Rough figures, taken from calculations and perturbed at random

Compound, Symmetry, System, Theory, "Pair binding energy (EF at the VBM, energy cost of separating the pair) [eV]"
diamond cubic Si, Fd-3m, In(Si)–In(Si) pair, approximate DFT-HSE06, 1.08